1. B3 C3 Nd1 in R-3c, (10-14) surface plane: ML-r2SCAN+rVV10 work function 3.6 eV
2. monolayer GaSe on V(110): ML-r2SCAN+rVV10 unrelaxed W_sep 3.7 J m⁻²
3. Ge/GaAs0.75P0.125Sb0.125 heterostructure, strained to Ge (110): ML-HSE06+SOC (remark: this method failed a lab check) ΔEv (first layer relative to the second layer) 0.4 eV
4. Al1 Rh1 in Pm-3m, (211) surface plane: ML-r2SCAN+rVV10 work function 4.6 eV
5. Li2MgSnTe4 in Pmn21, (120) surface: ML-r2SCAN+rVV10 surface energy γ 0.3 J m⁻²
6. a-Ti0.6B0.4O1.31N0.33/4H-SiC stack: ML-r2SCAN with hybrid band edges (remark: a learned potential made the glass; this method failed a lab check) electron tunneling barrier -0.2 eV
7. Cd1 Cl2 F1 Rb1 in P4/mmm, (101) surface plane: ML-r2SCAN+rVV10 surface energy γ 0.4 J m⁻²
8. NaNi17CuIn36Al5 in P1, (010) surface: ML-RPBE *CO adsorption energy ΔE from RPBE -1.4 eV